ML estimates for possibly hypothetical materials (not simulated directly)

ML-r²SCAN+rVV10 with HSE06 band edges run on face-centered cubic Pt(110)/trigonal HfSe₂(0001) (remark: this method failed a lab check) finished: n-SBH = 0.25 eV
ML-r²SCAN+rVV10 with HSE06 band edges run on body-centered cubic Mo(110)/orthorhombic AlGaN₂(100) [wurtzite (11-20)] (remark: this method failed a lab check) finished: n-SBH = 1.69 eV
ML-r²SCAN+rVV10 with HSE06 band edges run on Fd-3m LuIr2(111) on I-42m NiSi3P4(100) (remark: this method failed a lab check) finished: n-SBH = 0.52 eV
ML-r²SCAN+rVV10 with HSE06 band edges run on tetragonal YSi₂(103)/orthorhombic InI(111) (remark: this method failed a lab check) finished: n-SBH = 0.86 eV